Rough figures, taken from calculations and perturbed at random.

Q: What is the approximate HSE06 migration energy (Em) for three-dimensional transport for interstitial Ag diffusion in indium phosphide (InP) (singly positive)? A: about 0.65 eV.
The approximate r²SCAN impurity energy in bulk Si0.5Ge0.5 relative to bulk silicon for C in place of Ge or Si at the interface of Si0.5Ge0.5 on Si(001) (1.69×10¹⁴ per cm²) (remark: the alloy is an ordered stand-in) is about 0.20 eV.
Note on the Zr_Al-Ti_Al complex in aluminum nitride (AlN): pairing energy for neutral defects (> 0 is attractive) with approximate HSE06 is 0.7 eV.
System: interstitial In diffusion in polar orthorhombic hafnium oxide (singly positive); functional: approximate r²SCAN; 3D migration energy Em (upper bound): about 1.80 eV.
The value we adopt for the approximate r²SCAN pairing energy for (Mg_Hf-S_O)[2+] from Mg_Hf[2−] + S_O[4+] (> 0 is attractive) of Mg on Hf's site next to S on O's site in monoclinic HfO2 (P21/c) is about 3.90 eV.
When the In0.1875Ga0.8125P0.8125Sb0.1875–Ge heterointerface, pseudomorphic on Ge(110) is treated with approximate HSE06 + spin-orbit coupling, the valence band lineup (In0.1875Ga0.8125P0.8125Sb0.1875 measured from Ge) is -0.60 eV.
Modelling the In_Ge-B_Ge complex in germanium (Ge) with approximate HSE06, one finds that the pairing energy for neutral defects (> 0 is attractive) is about -0.06 eV.
The approximate r²SCAN functional places the energy of segregation to the interface from within Si0.5Ge0.5 for Te substituting for Ge or Si at the Si0.5Ge0.5/Si(001) heterointerface (1.69×10¹⁴ per cm²) (remark: the alloy is an ordered stand-in) at -0.06 eV.
Turning to the Zn_Al-C_O complex in alpha-alumina (No. 167), the approximate HSE06 (+/−) CTL above the VBM amounts to about 3.29 eV.
System: amorphous ZrO2 on GaAs (remark: a learned potential made the glass; this method failed its lab check); functional: approximate r2SCAN with hybrid band edges; conduction-edge offset (ZrO2 relative to GaAs): about 1.83 eV.
Checked the approximate r2SCAN+rVV10 with HSE06 band edges valence band lineup (Mo0.75W0.25S2 measured from PtTeSe) for PtTeSe on Mo0.75W0.25S2 (remark: this method failed a lab check: barrier for holes) and got -0.39 eV.
Using approximate dielectric-dependent hybrid + spin-orbit coupling, we find that the valence band lineup (β-Al1.5Ga0.5O3 measured from β-Al0.5Ga1.5O3) for the β-Ga0.5Al1.5O3–β-Ga1.5Al0.5O3 heterointerface, pseudomorphic on β-Al1.5Ga0.5O3(010) (remark: this method failed a lab check: barrier for holes) is about -0.1 eV.
With approximate r²SCAN, the segregation energy at the most favorable site for a solid solution of potassium in copper at a temperature of 500 K is about -1.94 eV.
The approximate HSE06 functional places the pairing energy for neutral defects (> 0 is attractive) for the H_i-Mg_Ti complex in anatase (titanium dioxide) at about 2.61 eV.
For N migration by the interstitial mechanism in Ni (Fm-3m, fcc), the migration energy (Em) for three-dimensional transport at the approximate r²SCAN level of theory is 1.1 eV.
The approximate HSE06 functional places the site energy w.r.t. the main interface site (substituting for Ge, 1st Si0.5Ge0.5 atomic layer) for Sb substituting for Ge or Si at the Si0.5Ge0.5/Si(110) heterointerface (1.19×10¹⁴ per cm²) (remark: the alloy is an ordered stand-in) at 0.1 eV.
We report the approximate r2SCAN (VASP, relaxed) change in n-type Schottky barrier height for the Ga_Ge defect with 6 Ti, 1 Ge and 1 Si neighbours in amorphous Ti0.50(Si,Ge)0.50 at its contact with the Si0.5Ge0.5 substrate (site 15, wide sample 3) as about 0.0 eV.
